Surrogate-model predictions for known or invented materials.

ML-r²SCAN run on U2RhSn (P4/mmm) finished: Poisson's ratio ν = 0.344
ML-r²SCAN run on Mg₃Pd₃In (No. 166) finished: Poisson's ratio ν = 0.357
ML-r²SCAN run on Ba₅La₈Zn₅Rh₄ (No. 164) finished: Poisson's ratio ν = 0.331
ML-r2SCAN+rVV10 run on LiLaTeSe (No. 2) finished: Poisson's ratio ν = 0.278
ML-r²SCAN run on Y₃NiIrPtBi₃ (No. 174) finished: Poisson's ratio ν = 0.303
ML-r²SCAN run on CaSnAg₂ (No. 166) finished: Poisson's ratio ν = 0.335
ML-r2SCAN+rVV10 run on Zr₅F₈N₂O₃ (No. 4) finished: Poisson's ratio ν = 0.305
ML-r²SCAN run on PrNi₂O₄ (No. 88) finished: Poisson's ratio ν = 0.344
ML-r²SCAN run on Y3Ho2Ga9 (Immm) finished: Poisson's ratio ν = 0.219
ML-r²SCAN run on Zr₄NiZn (No. 124) finished: Poisson's ratio ν = 0.422
ML-r²SCAN run on Ra₃BiB₉O₁₈ (No. 176) finished: Poisson's ratio ν = 0.277
ML-r²SCAN run on Li₁₅Sn₄ (No. 220) finished: Poisson's ratio ν = 0.207